Approximate values from a learned model for known or invented materials

When Ba16MnFe [I4/mmm] is calculated with ML-DFT (r2SCAN), the imaginary dielectric function ε_2 (interband only) at 0.75 eV is 31.4. When SrYO(VO4) [C2/c] is calculated with ML-r2SCAN + spin-orbit coupling, the k-linear spin-splitting coefficient of the valence band is 0.0000 eV Å. We ran ML-DFT (r2SCAN) on Ru4PdAl5 [P1] and found that its N(E_F) is 0.510 per eV per atom. We ran ML-r2SCAN + spin-orbit coupling on Rb2Se [Fm-3m] and found that its conduction-band spin-splitting coefficient α is 0.0000 eV Å. When MgBe3Zn2O6 [R3m] is calculated with ML-r2SCAN shifted to the HSE06 gap, the refractive index along the c axis at 589 nm is 1.79. We ran ML-DFT (r2SCAN) on Ta3PtIrIn3 [P-6] and found that its atomisation energy per atom is 5.85 eV per atom. We ran ML-DFT (r2SCAN) on MgHfP2 [I41/amd] and found that its C12 is 58 GPa. When Rb2BeBr4 [I-42m] is calculated with ML-r2SCAN + spin-orbit coupling, the magnitude of the valence-band spin splitting is 0.79 meV.